Machine-learning estimates, not calculations

4H-SiC, F_i interstitial beside interstitial chlorine | ML-predicted HSE06 (remark: shallow levels aren't counted) | transition level above valence band (0/-2): 2.88 eV
polar orthorhombic HfO2, interstitial F next to interstitial Mn | surrogate HSE06 (remark: shallow levels aren't counted) | location of ε(-2/-3) above the valence band edge: 5.69 eV
β-Ga2O3 (C2/m), Li_i-Ni_i complex | ML-estimated HSE06 | binding energy at E_F = the host's own trapped hole's level: -0.63 eV
fluorite CaF2, Ag on Ca's site next to O on F's site | ML-predicted HSE06 | binding energy of the pair in charge state -2: 0.02 eV
zircon-type ZrSiO4, substitutional Y on the Zr site directly beside the Sc_Zr substitutional defect | ML-HSE06 (remark: shallow levels aren't counted) | +1/0 level, VBM-referenced: 0.18 eV
tetragonal rutile SnO2, substitutional Ta on the Sn sublattice paired with substitutional Te on the O sublattice | ML-HSE06 | equilibrium binding energy at mid-gap: 0.16 eV
wurtzite AlN, one C atom in place of a host Al atom immediately neighbouring an interstitial Cl atom | estimated HSE06 | charge-conserving binding energy for C_Al(-3) + Cl_i(-1) → C_Al–Cl_i(-4): 1.44 eV
litharge-type SnO, nearest-neighbour configuration of one N atom in place of a host O atom and Cu substituting for Sn | ML-predicted HSE06 (remark: shallow levels aren't counted) | +1/0 charge-state transition energy above the VBM: 0.09 eV
InGaZnO4 (P2/m), complex of a Ba atom occupying an In site and substitutional Nb on the In sublattice, an ordered alloy | ML-estimated HSE06 | energy gain upon Ba_In(-1) + Nb_In(+2) → Ba_In–Nb_In(+1): 0.85 eV
Y2O3 (Ia-3), P migration by the vacancy mechanism, bixbyite, on O's site, paired with a vacancy of O, charge +3 | surrogate r2SCAN | kinetic barrier to long-range diffusion: 1.64 eV
α-Al2O3 (R-3c), Mg on Al's site next to interstitial Co | ML-predicted HSE06 | fixed-charge binding energy (q = 0): 0.65 eV
hafnon, HfSiO4, P occupying one Si site with an interstitial Mn atom as its nearest neighbour | ML-HSE06 | charge-neutral pair binding energy: 2.07 eV
zinc-blende AlAs, Pd interstitial in charge state 0 | ML-HSE06 | migration barrier: 0.37 eV
YOF (R-3m), argon migration by the interstitial mechanism, rhombohedral, charge 0 | ML-r2SCAN | migration barrier: 1.22 eV
rock-salt MgO, Cl on O's site next to interstitial K | estimated HSE06 (remark: shallow levels aren't counted) | thermodynamic charge transition level (+2/0) from the valence band: 6.43 eV
Si2N2O (Cmc21), N-site Cl with an adjacent N vacancy, q = +1, orthorhombic | estimated r2SCAN | migration barrier: 4.71 eV
GeO2, diffusing Mn interstitials with charge +2, rutile | ML-r2SCAN | rate-limiting migration barrier: 0.51 eV
monoclinic ZrO2, Ti in place of one Zr atom next to interstitial Fe | ML-estimated HSE06 (remark: shallow levels aren't counted) | distance of the +4/+3 level below the conduction band: 4.98 eV
2H-WS2 (P63/mmc), Re substituting for W paired with a Zn atom occupying a W site | surrogate HSE06 | energy released by the reaction Re_W(0) + Zn_W(-2) → Re_W–Zn_W(-2): 1.15 eV
β-Si3N4 (P63/m), carbon replacing a silicon atom next to an indium atom occupying a silicon site | surrogate HSE06 (remark: shallow levels aren't counted) | energy of the -1/-3 transition above the valence band top: 4.66 eV
HfZrO4 (Pc), F_O substitutional defect in the first coordination shell of Co at an interstitial site, an ordered alloy | surrogate HSE06 | complex binding energy with E_F at the conduction band's bottom: 0.79 eV
wurtzite GaN, Ru interstitial, q = 0 | ML-estimated r2SCAN | long-range migration barrier: 1.28 eV
YF3 (Pnma), interstitial Ni diffusion, orthorhombic, charge +3 | estimated r2SCAN | energy barrier for diffusion (excluding formation): 1.9 eV
alpha-quartz SiO2, first-neighbour pair formed by the V_Si defect and Y occupying one Si site | surrogate HSE06 | equilibrium binding energy at mid-gap: 3.12 eV
hexagonal La2O3, nearest-neighbour pair of the In-on-La substitution and the C_La substitutional defect | ML-HSE06 (remark: shallow levels aren't counted) | transition level above valence band (+2/+1): 0.67 eV
bixbyite In2O3, complex of a Mg_In substitution and a Co interstitial | ML-predicted HSE06 | binding energy of the neutral pair: 2.56 eV
germanium, substitutional Sb on the Ge sublattice diffusing with a Ge vacancy with charge -1 | surrogate HSE06 | migration enthalpy: 0.99 eV
TaN (P-6m2), Mn hopping via vacancies, WC-type, on N's site, paired with a vacancy of N | ML-r2SCAN | rate-limiting migration barrier: 4.87 eV
Co (P63/mmc), mobile interstitial N, hcp | ML-predicted r2SCAN | long-range migration barrier: 1.19 eV
2H-MoS2, calcium in place of one molybdenum atom next to tantalum in place of one molybdenum atom | ML-predicted HSE06 | neutral binding energy: 0.46 eV
h-BN (P63/mmc), single N vacancy next to a single Mg atom replacing B | surrogate HSE06 | complex binding energy with E_F at the conduction band's bottom: 2.23 eV
diamond cubic Si (Fd-3m), P on Si's site next to interstitial vanadium (V, which isn't a vacancy) | estimated HSE (remark: shallow levels aren't counted) | transition level above valence band (+2/+1): 0.49 eV